ML estimates for materials that may not exist (not simulated directly).

crystal & space group & system & theory & remark & result \\
\hline
ZnGaSnSb$_3$ & I-42d, #122 & - & ML-r²SCAN+rVV10 & - & cohesive energy per atom 2.86 eV/atom \\
Hf$_2$SnSe$_6$ & C2/m, #12 & Sn vacancy (V$_\text{Sn}$), in the growth that favours it most & ML-r²SCAN+rVV10 with HSE06 band edges & further charges may be stable & energy of formation for net charge +2 with the electron chemical potential at the VBM 1.48 eV \\
InNa3Se4 & P63mc & - & ML-r²SCAN+rVV10 & - & hydrostatic bulk modulus 26 GPa \\
Li$_9$Ag$_3$I$_3$BrO$_4$ & P2$_1$/m, #11 & - & ML-r²SCAN+rVV10 & - & vibrational free energy F$_{vib}$ at T = 100 K 43.0 meV per atom \\
RbBiTe$_2$ & R-3m, #166 & - & ML-r²SCAN+rVV10 shifted to the HSE06 gap & - & birefringence at 589 nm 1.03 \\
Mg$_2$Ta$_2$Zn$_2$GaCu & P3m1, #156 & - & ML-r2SCAN & - & absorption cross section per particle volume (C$_{abs}$/V) for a small sphere immersed in water, 700 to 1350 nm 4.34 μm²/μm³ \\
MgPd$_5$P & P4/mmm, #123 & - & ML-r2SCAN & - & transverse wave speed c$_T$ 2.59 km s⁻¹ \\
CaSm$_2$PtO$_5$ & P-1, #2 & - & ML-r2SCAN & - & mean energy of the longitudinal polar phonons 50.5 meV \\
LaCr(PO4)2 & C2/m & - & ML-r²SCAN+U & - & predicted direct gap E$_g$^dir 3.48 eV \\
ScZr$_5$Ru$_4$ & P4/mmm, #123 & - & ML-r2SCAN & - & transverse wave speed c$_T$ 2.98 km s⁻¹ \\
ordered Mg$_7$Sn$_{0.125}$Si$_{0.875}$N$_6$ & F222, #22 & - & ML-r2SCAN & - & predicted direct gap E$_g$^dir 2.17 eV \\
Sc2CGe & R-3m & - & ML-r2SCAN & - & ⟨ε$_2$^inter⟩ (800–2500 nm) 12.3 \\
Pb$_{10}$H$_{10}$Rb$_2$O$_8$S$_2$ & P2$_1$/c, #14 & - & ML-r²SCAN+rVV10 shifted to the HSE06 gap & - & refractive index at 589 nm 2.47 \\
Sb$_2$TiN$_3$H & Immm, #71 & - & ML-r²SCAN shifted to the HSE06 gap & - & threshold energy for direct absorption of 1 per micrometer 1.20 eV \\
alpha-dibismuth trimolybdenum dodecaoxide & - & at 300 K & ML-r2SCAN & - & lattice contribution to the thermal conductivity with 100 nm grains 0.90 W m-1 K-1 \\
BaPr2NiO5 & Immm & - & ML-r²SCAN+U shifted to the HSE06 gap & - & maximum theoretical PV efficiency for a 0.5-micrometer-thick absorber (direct absorption only) 0.0 % \\
TiPdAuZn & P4mm, #99 & - & ML-r2SCAN & - & stiffness coefficient c$_{13}$ 135 GPa \\
HfTaN & P4/nmm, #129 & - & ML-PBEsol & - & density 15.0 g/cm³ \\
BaAuHf2Ge & I4mm & - & ML-r2SCAN & - & wavelength of the dip in R(λ) 525 nm \\
In$_2$MoF$_9$ & P-3m1, #164 & - & ML-r²SCAN+U and HSE06 & - & integrated intensity of the strongest infrared absorption band 1515 km/mol \\
Ni3Te2S & Immm & (010) surface & ML-r²SCAN+rVV10 & - & isotropic part of the surface stress tensor (positive for tension) 0.92 N/m \\
Pb$_2$GaSbSe$_5$ & P1, #1 & - & ML-r²SCAN+rVV10 and r²SCAN & - & maximum TSM electromechanical coupling k² 12.3 % \\
Sr4ZrSb2O11 & P-31m & interstitial B & ML-r²SCAN, against HSE06's band edges & - & min(E$_T$ − E$_V$, E$_C$ − E$_T$) for the deepest defect level 1.80 eV \\
C$_{24}$H$_{12}$Br$_4$O$_2$ & P-1, #2 & - & ML-r²SCAN + spin-orbit coupling & - & magnitude of the conduction-band spin splitting 0.0 meV \\
cubic K$_2$Sn$_2$O$_3$ & - & - & ML-r2SCAN & - & electron density-of-states effective mass 1.93 m₀ \\
LaRu$_2$ScO$_6$ & P2$_1$/c, #14 & - & ML-r2SCAN & - & DOS at E$_F$ 0.157 per eV per atom \\
BaPt2S2 & C2/m & - & ML-r2SCAN & - & cohesion energy calculated with SO coupling 4.69 eV/atom \\
Ag$_2$InBSe$_4$ & I-4, #82 & - & ML-r²SCAN and r²SCAN+rVV10 & - & ε$_0$ − ε$_∞$ 2.81 \\
CoV5O12 & C2 & - & ML-r²SCAN+U & - & Curie–Weiss θ 54 K \\
CoAlCrO4 & P4122 & at 300 K & ML-r²SCAN+U & - & median mean free path (MFP) of heat-conducting phonons 170 nm \\
TlBiF$_6$ & R-3, #148 & - & ML-r2SCAN & - & normal-incidence reflectivity from ε$_∞$ 0.0623 \\
MnInPO$_4$ (100) surface & Pna2$_1$, #33 & from the bulk band edges & ML-HSE06 & - & conduction band minimum below the vacuum level 2.72 eV \\